Predictions of a model fitted to DFT

With ML-r2SCAN+rVV10 with HSE06 band edges, we obtain for P42/mnm TaO2(100) on Ia-3 Sc2O3(110) (remark: this method failed a lab check) a hole barrier of 4.3 eV.